Estimates, from a fitted model

For each compound: ML-estimated bandgap [eV]; ML-estimated microhardness [HV]
AlN0.93Sb0.07 is 4.15 1616
Zn0.84Cd0.16Te is 2.12 118
K3Ga2As1.8P1.2O12 is 4.97 426
V0.9Ti0.1RuSb is 0.48 536
LiCu3Te4Si is 1.56 296
GeS0.2Se0.8 [Pnma, No. 62] is 1.26 135
Cs2SnPbBr6 is 1.92 59
SrPF4 [P2_1/c, No. 14] is 7.54 199
InSb0.03P0.97 is 1.28 485
GdWN3 is 1.60 919
CuAl2AsS2 is 2.23 457
K6Zn4Cd2Sn3Se15 is 2.04 138
Hf0.3Te0.7ZrO4 is 3.99 715
Ba11Zr10O31 [I4/mmm, No. 139] is 4.83 866
Na2Si3(SbS5)2 is 2.42 145
KN0.54C2.46 is 3.55 239